Calculated results with some random noise added

Task: estimate the approximate HSE06 result for the Sn–vacancy pair moving on the Ga sublattice in gallium phosphide (doubly negative).
Answer: Em (3D) 2.4 eV